Values estimated by a neural network for materials that may not exist (not first-principles results).

1. ScGa on InGaAs2(001): ML-DFT-r2SCAN interface energy -0.5 J/m²
2. IrGa on InAlAs2(001): ML-DFT-r2SCAN interface energy 0.7 J/m²
3. IrTe2 on top of Ga2AsSb (001): ML-DFT-r2SCAN interface energy 0.5 J/m²
4. Zr6FeAl2 on top of CdZnTe2 (110): ML-DFT-r2SCAN interface energy 0.2 J/m²
5. RuAl on top of InGaP2 (001): ML-DFT-r2SCAN interface energy 0.6 J/m²
6. NbN on ZnO(000-1): ML-DFT-r2SCAN interface energy -1.4 J/m²
7. Zr3Au on top of 3C-SiC (001): ML-DFT-r2SCAN interface energy 1.4 J/m²
8. ErGa2 on top of ZnS (110): ML-DFT-r2SCAN interface energy -0.4 J/m²
9. YAu on AlAs(110): ML-DFT-r2SCAN interface energy -0.1 J/m²
10. Zr2Ga on Si(111), with segregated Sr: ML-DFT-r2SCAN interface energy 0.0 J/m²
11. Rh on top of AlN (10-10): ML-DFT-r2SCAN interface energy 2.7 J/m²
12. CaAu5 on top of BeTe (001): ML-DFT-r2SCAN interface energy -0.1 J/m²
13. CaBi2 on top of 4H-SiC (0001): ML-DFT-r2SCAN interface energy 1.3 J/m²
14. Zr2Cu on InP(110): ML-DFT-r2SCAN interface energy -1.5 J/m²
15. LuB2 on top of diamond (110): ML-DFT-r2SCAN interface energy 4.3 J/m²
16. Mo2C on In2AsP(110): ML-DFT-r2SCAN interface energy 1.5 J/m²
17. CoSi2 on BeTe(001): ML-DFT-r2SCAN interface energy 1.6 J/m²
18. ZrZn2 on top of AlN (10-10): ML-DFT-r2SCAN interface energy 1.5 J/m²
19. PtPb4 on InAlP2(001): ML-DFT-r2SCAN interface energy 0.7 J/m²
20. VH2 on top of InAs (001): ML-DFT-r2SCAN interface energy 1.2 J/m²
21. CoSn2 on top of GaP (001): ML-DFT-r2SCAN interface energy 0.8 J/m²
22. TiNi2Ga on CdSe(000-1): ML-DFT-r2SCAN interface energy 0.2 J/m²
23. CoSi on top of InP (110): ML-DFT-r2SCAN interface energy 1.7 J/m²
24. Hf5Si3 on top of Si (001), with Ge segregated at the interface: ML-DFT-r2SCAN interface energy 1.0 J/m²
25. RhSi on top of GaAs (110): ML-DFT-r2SCAN interface energy 1.3 J/m²
26. TiS on AlN(0001): ML-DFT-r2SCAN interface energy 1.5 J/m²
27. CuZn on AlN(000-1): ML-DFT-r2SCAN interface energy 1.9 J/m²
28. V2AlC on top of CdS (000-1): ML-DFT-r2SCAN interface energy -0.4 J/m²
29. Ag3Sb on top of c-BN (110): ML-DFT-r2SCAN interface energy 3.6 J/m²
30. YCo5 on top of GaN (10-10): ML-DFT-r2SCAN interface energy 1.2 J/m²
31. RuB2 on AlP(001): ML-DFT-r2SCAN interface energy 1.6 J/m²
32. MgY on O-terminated diamond(111): ML-DFT-r2SCAN interface energy -6.5 J/m²